Output of a DFT surrogate for materials that may not exist:

- In0.375Ga0.625As/In0.3125Al0.6875As0.875P0.125 heterojunction, (001) orientation, at the in-plane lattice constant of InAs: ML-HSE06 + spin-orbit coupling (remark: this method failed a lab check) hole barrier from In0.375Ga0.625As into In0.3125Al0.6875As0.875P0.125 0.34 eV
- Mg0.125Zn0.875O/In0.0625Al0.9375N heterojunction, (0001) orientation, at the in-plane lattice constant of Mg0.3125Zn0.6875O: ML-HSE06 + spin-orbit coupling (remark: this method failed a lab check) hole barrier from Mg0.125Zn0.875O into In0.0625Al0.9375N 0.43 eV
- CdS0.75Te0.25/Cd0.1875Mg0.8125Se heterojunction, (110) orientation, at the in-plane lattice constant of ZnTe: ML-HSE06 + spin-orbit coupling (remark: this method failed a lab check) hole barrier from CdS0.75Te0.25 into Cd0.1875Mg0.8125Se 0.69 eV
- ZnSe/ZnSe on GaP(001): ML-HSE06 + spin-orbit coupling (remark: this method failed a lab check) hole barrier from the first layer into the second layer 0.00 eV
- In0.5Ga0.5As0.9375P0.0625/In0.375Al0.625As0.25P0.75 heterojunction, (001) orientation, at the in-plane lattice constant of GaAs: ML-HSE06 + spin-orbit coupling (remark: this method failed a lab check) hole barrier from In0.5Ga0.5As0.9375P0.0625 into In0.375Al0.625As0.25P0.75 0.79 eV
- AlAs0.625P0.375/Ge heterojunction, (110) orientation, at the in-plane lattice constant of GaP: ML-HSE06 + spin-orbit coupling (remark: this method failed a lab check) hole barrier from AlAs0.625P0.375 into Ge -1.51 eV
- Mg0.3125Cd0.125Zn0.5625O/Al0.875Ga0.125N heterojunction, (0001) orientation, at the in-plane lattice constant of AlN: ML-HSE06 + spin-orbit coupling (remark: this method failed a lab check) hole barrier from Mg0.3125Cd0.125Zn0.5625O into Al0.875Ga0.125N 0.62 eV
- Al0.0625Ga0.9375Sb/Al0.75Ga0.25Sb heterojunction, (110) orientation, at the in-plane lattice constant of GaSb: ML-HSE06 + spin-orbit coupling (remark: this method failed a lab check) hole barrier from Al0.0625Ga0.9375Sb into Al0.75Ga0.25Sb 0.29 eV
- In0.5Ga0.5Sb/Al0.625Ga0.375Sb on InAs0.625Sb0.375(001): ML-HSE06 + spin-orbit coupling (remark: this method failed a lab check) hole barrier from In0.5Ga0.5Sb into Al0.625Ga0.375Sb 0.27 eV
- In0.0625Ga0.9375As/AlP0.875Sb0.125 on GaAs(001): ML-HSE06 + spin-orbit coupling (remark: this method failed a lab check) hole barrier from In0.0625Ga0.9375As into AlP0.875Sb0.125 0.57 eV
- In0.5625Al0.125Ga0.3125Sb/Al0.25Ga0.75Sb heterojunction, (110) orientation, at the in-plane lattice constant of InSb: ML-HSE06 + spin-orbit coupling (remark: this method failed a lab check) hole barrier from In0.5625Al0.125Ga0.3125Sb into Al0.25Ga0.75Sb -0.08 eV
- In0.4375Ga0.5625Sb/Al0.8125Ga0.1875As0.8125Sb0.1875 on InP(001): ML-HSE06 + spin-orbit coupling (remark: this method failed a lab check) hole barrier from In0.4375Ga0.5625Sb into Al0.8125Ga0.1875As0.8125Sb0.1875 1.15 eV